# Values estimated by a neural network for materials that may not exist (not simulated directly)

With ML-r²SCAN, we obtain for KLaSiO4 (space group P-1, #2) (temperature: 300) an average lattice thermal conductivity κ_L at 300 K without isotope scattering (Boltzmann transport equation, r2SCAN) of 1.8 W/mK.